Estimated by a model fitted to DFT

orthorhombic AgCuS(010)/cubic Ge(110) interface by ML-estimated r2SCAN+rVV10 => work per unit area to separate the interface into two free surfaces 1.41 J m⁻²